Surrogate-model predictions

We ran ML-estimated HSE06 on a complex of a Ge_Al substitution and an extra, interstitial cobalt atom in α-Al2O3 (R-3c) and found that its binding energy (positive if they attract) (Fermi level at mid-gap) is -0.36 eV. We ran estimated HSE06 on Cl substituting for C adjacent to Be substituting for Si in 3C-SiC (F-43m) and found that its binding energy of the -1 complex is 3.13 eV. When a vacancy left by a missing Si atom next to Al substituting for Si in alpha-quartz SiO2 is calculated with surrogate HSE06, the charge-neutral pair binding energy is 1.82 eV. We ran ML-estimated HSE06 on Fe on Ga's site next to Sb on Ga's site in wurtzite GaN (P63mc) and found that its binding energy with the Fermi level at the conduction band's bottom is 1 eV. When the Ta_Ga-O_i complex in β-Ga2O3 (C2/m) is calculated with ML-estimated HSE06, the binding energy for all-neutral constituents is 3.45 eV. We ran ML-HSE06 on the Re_Hf-V_Hf pair in monoclinic HfO2 and found that its binding energy for all-neutral constituents is 4.48 eV. We ran ML-estimated HSE06 on a Nb_Sn substitution beside substitutional barium on the tin sublattice in alpha-SnO (P4/nmm) and found that its binding energy when E_F lies at the conduction band's bottom is 0.06 eV. When the As-on-Ga substitution as a nearest neighbour of one Sb atom in place of a host Zn atom in InGaZnO4 (P2/m) (an ordered alloy) is calculated with surrogate HSE06, the binding energy when E_F lies at the conduction band's bottom is 0.24 eV. We ran ML-estimated HSE06 on the C-on-Zr substitution with a single Li interstitial as its nearest neighbour in HfZrO4 (Pc) (an ordered alloy) and found that its pair binding energy (C_Zr(-4) + Li_i(-1) → C_Zr–Li_i(-5)) is 2.38 eV. We ran ML-HSE06 on the As_In-Cu_In complex in zinc-blende InP and found that its association energy for As_In(+2) + Cu_In(-1) → As_In–Cu_In(+1) is 0.77 eV. We ran ML-predicted HSE06 on one Li atom in place of a host La atom adjacent to the O vacancy in A-La2O3 and found that its binding energy evaluated at mid-gap is 1.15 eV. We ran ML-predicted HSE06 on Al on B's site next to Nb on B's site in cubic BAs (F-43m) and found that its binding energy (attraction positive) for Al_B(0) + Nb_B(0) → Al_B–Nb_B(0) is 0.12 eV.